Estimated by a model fitted to DFT

ML-predicted r2SCAN+rVV10 predicts that the CoGe2(201) (Cmce)/RbAu(110) (Pm-3m) interface (remark: this method failed a lab check: work of separation) has a W_sep of 0.93 J/m^2.

ML-predicted r2SCAN+rVV10 gives the Ar(111) (Fm-3m)/In6WO12(0001) (R-3) interface a W_sep of 0.16 J/m^2.

ML-predicted r2SCAN+rVV10 gives Ir(111) deposited on molybdenum disilicide-type MoSi2(110) (remark: this method has passed no lab check, and failed one on pairs that react) a W_sep of 4.63 J/m^2.

ML-predicted r2SCAN+rVV10 gives Fm-3m PtIn2(110) on Fm-3m HgF2(110) (remark: this method failed a lab check: work of separation) a W_sep of 2.17 J/m^2.